These calculated values have been blurred a little, so none is exact

When Si at an Al site next to Zn substituting for Al in α-Al2O3 (R-3c) is calculated with approximate HSE06, the binding energy (positive if they attract) (Si_Al(+1) + Zn_Al(-1) → Si_Al–Zn_Al(0)) is 0.42 eV.
When a single P atom replacing Si next to S on the O sublattice in low quartz (SiO2) is calculated with approximate HSE06 (remark: S_O(+2) may not be converged; the host may rearrange around S_O(+2)), the equilibrium binding energy at the valence band's top is -1.61 eV.
When Sc substituting for Hf as a nearest neighbour of Ta on the Hf sublattice in HfZrO4 (Pc) (an ordered alloy) is calculated with approximate HSE06 (remark: some electrons of Sc_Hf–Ta_Hf(-4) may be the host's own; some electrons of Ta_Hf(-3) may be the host's own), the binding energy (positive if they attract) (Sc_Hf(-1) + Ta_Hf(-3) → Sc_Hf–Ta_Hf(-4)) is -0.29 eV.
We ran approximate HSE06 on substitutional Be on the B site and substitutional Be on the B site side by side in zinc-blende BN and found that its binding energy (Fermi level at the conduction band's bottom) is -0.99 eV.
We ran approximate HSE06 on the Al_Y-Zr_Y pair in C-type Y2O3 and found that its binding energy (positive if they attract) (between neutral defects) is 0.52 eV.
When a missing O atom beside a C atom occupying an O site in beta-Ga2O3 (C2/m) is calculated with approximate HSE06, the equilibrium binding energy at mid-gap is -0.06 eV.
When substitutional F on the S sublattice paired with F at a S site in 2H-MoS2 (P63/mmc) is calculated with approximate HSE06, the pair binding energy (F_S(0) + F_S(0) → F_S–F_S(0)) is 0.3 eV.
When Li on the Al site next to Li in place of one Al atom in wurtzite AlN is calculated with approximate HSE06 (remark: Li_Al–Li_Al can rearrange into a lower defect), the binding energy (positive if they attract) (Li_Al(-1) + Li_Al(0) → Li_Al–Li_Al(-1)) is 0.69 eV.
We ran approximate HSE06 on the C_O-Sn_Hf complex in monoclinic HfO2 (P21/c) and found that its charge-neutral pair binding energy is 0.73 eV.
When the C_N-Li_i pair in wurtzite GaN is calculated with approximate HSE06, the binding energy of the neutral pair is 3.43 eV.
When the 1NN complex of La on the Ca sublattice with one La atom in place of a host Ca atom in CaF2 (Fm-3m) is calculated with approximate HSE06, the neutral-state association energy is 1.38 eV.
When a vacancy on the Ge sublattice and the As_Si substitutional defect side by side in zinc-blende SiGe (F-43m) (an ordered alloy) is calculated with approximate HSE06 (remark: As_Si–v_Ge(0) can rearrange into a lower defect; v_Ge(-1) can rearrange into a lower defect), the energy lowering upon pairing, As_Si(+1) + v_Ge(-1) → As_Si–v_Ge(0) is 1.4 eV.